Machine-learning estimates for materials that may not exist (not calculations)

| crystal | space group | system | theory | remark | result |
|---|---|---|---|---|---|
| cesium lead fluoride (100) on barium stannate (100) | - | - | ML-r2SCAN+rVV10 with HSE06 band edges | - | valence band step from BaSnO3 to CsPbF3 1.67 eV |
| LiTlBr4 | P2_12_12_1 | - | ML-r2SCAN+rVV10 | - | E_f -0.94 eV atom⁻¹ |
| Ca2MnAl2F12 | P2_1 | - | ML-r2SCAN+U+rVV10 | - | shear modulus 33.5 GPa |
| HgSb2O6 | P-31m | (0001)-oriented surface, from the bulk band edges | ML-HSE06 | - | VBM depth below vacuum 8.23 eV |
| YPd2Au4 | I4/mmm | (001) surface | ML-PBEsol | - | electron work function 4.90 eV |
| vanadium(110) bonded to aluminum nitride (10−10) (wurtzite structure) | - | - | ML-r2SCAN+rVV10 | this method failed a lab check | interface separation energy 3.26 J/m^2 |
| ordered TaPtIn0.5Ga0.5 | P-4m2 | Si_In defect, at the allowed chemical potentials that minimize its formation energy | ML-r2SCAN with HSE06 band edges | further charges may be stable | formation energy with the Fermi level at midgap 0.39 eV |
| Hf3CBi | Cmcm | - | ML-r2SCAN, quasi-harmonic to first order | - | r2SCAN-calculated average linear thermal expansivity at room temperature 7.8 ppm/K |
| Zn2Si2As3P | C2 | Co on Zn's site | ML-r2SCAN with HSE06 band edges | further charges may be stable | transition level ε(0/+) measured from the VBM 0.05 eV |
| NdAl7Ta8O32 | C2 | - | ML-r2SCANh | - | E_f -3.27 eV atom⁻¹ |
| O in Au at 500 K | - | - | ML-r²SCAN | - | ΔG_seg at grain boundaries -0.39 eV |
| Sc2SiSb | Cmcm | (101)-oriented surface | ML-r²SCAN | - | surface energy 0.78 J/m^2 |
| BaMg2Bi2(0001) on a magnesium stannide (110) substrate, fit 2 | - | - | ML-r2SCAN+rVV10 | this method failed a lab check | work of separation per unit area 0.83 J/m^2 |
| Y4Zr3O12 | P-1 | interstitial O | ML-HSE06 | further charges may be stable | transition level ε(-/0) measured from the VBM 1.97 eV |
| AlNb2Te4 | P2_1/c | (001)-oriented surface | ML-r2SCAN+rVV10 | - | surface energy 0.17 J/m^2 |
| PdH2S4O14 | P2_1/c | - | ML-HSE06 | - | predicted energy gap 3.74 eV |